Machine-learning estimates, not calculations

{"formula": "LuRh2(111) on a MnPS3(001) substrate", "xc": "ML-predicted r²SCAN+rVV10", "remark": "this method failed a lab check: work of separation", "work of separation W_sep [J/m^2]": 1.75}
{"formula": "AlB2(10-11) on an YGa2(0001) substrate", "xc": "ML-predicted r²SCAN+rVV10", "work of separation W_sep [J/m^2]": 2.58}
{"formula": "P6/mmm BaAg5(0001) on R-3m SrSn2As2(0001)", "xc": "ML-predicted r²SCAN+rVV10", "work of separation W_sep [J/m^2]": 0.93}
{"formula": "ScF3(100) on a MgO(100) substrate", "xc": "ML-predicted r²SCAN+rVV10", "work of separation W_sep [J/m^2]": 0.38}
{"formula": "cubic TaN(100) on a rhombohedral MoS2(0001) substrate", "xc": "ML-predicted r²SCAN+rVV10", "remark": "this method failed a lab check: work of separation", "work of separation W_sep [J/m^2]": 1.09}
{"formula": "Ho(10-10) on a SrBr2(110) substrate", "xc": "ML-predicted r²SCAN+rVV10", "remark": "this method failed a lab check: work of separation", "work of separation W_sep [J/m^2]": 1.03}
{"formula": "I4/mcm Mo5Ge3(100) on Fm-3m SrSe(100)", "xc": "ML-predicted r²SCAN+rVV10", "remark": "this method failed a lab check: work of separation", "work of separation W_sep [J/m^2]": 1.13}
{"formula": "Pnma Ir2Si(010) on Ibam Ti6Ge5(010)", "xc": "ML-predicted r²SCAN+rVV10", "work of separation W_sep [J/m^2]": 3.87}
{"formula": "Cr3C(011) on a TiAl3(112) substrate", "xc": "ML-predicted r²SCAN+rVV10", "work of separation W_sep [J/m^2]": 4.6}
{"formula": "Ag(111) on a PrMg(100) substrate", "xc": "ML-predicted r²SCAN+rVV10", "work of separation W_sep [J/m^2]": 1.81}
{"formula": "YCuO2(11-20) on a MgCl2(0001) substrate", "xc": "ML-predicted r²SCAN+rVV10", "work of separation W_sep [J/m^2]": 0.32}
{"formula": "I41/amd Sn(101) on C2/m In2Si2O7(010)", "xc": "ML-predicted r²SCAN+rVV10", "remark": "this method failed a lab check: work of separation", "work of separation W_sep [J/m^2]": 1.47}
{"formula": "Ta2B(101) on a CaPtF6(01-12) substrate", "xc": "ML-predicted r²SCAN+rVV10", "remark": "this method failed a lab check: work of separation", "work of separation W_sep [J/m^2]": 4.37}
{"formula": "P63/mmc Hf(0001) on P-6m2 NbN(10-11)", "xc": "ML-predicted r²SCAN+rVV10", "work of separation W_sep [J/m^2]": 4.19}
{"formula": "CoAl(100) on a Pd(110) substrate", "xc": "ML-predicted r²SCAN+rVV10", "work of separation W_sep [J/m^2]": 4.78}
{"formula": "CaMg2Bi2(0001) on a BaSiF6(11-20) substrate", "xc": "ML-predicted r²SCAN+rVV10", "work of separation W_sep [J/m^2]": 0.51}